A fitted model's guesses:

With ML-DFT (r2SCAN), we obtain for Ti2NbGa in Cmcm a plasma energy of 3.04 eV. Calculations on Cu15Pd3W2 in P4_332 with ML-r²SCAN, from the Fermi surface yield a direction-averaged plasma frequency of 2.72 eV.